# Surrogate-model predictions for real and hypothetical materials (not simulated directly)

Calculations on Mg4PbS8O30 (space group R-3m, No. 166) with ML-DFT-r2SCAN yield a CBM effective mass of 2.9 mₑ.

With ML-r²SCAN+rVV10, we obtain for OPdSb2(001) (space group P4/nmm, No. 129) an electron work function of 4.42 eV.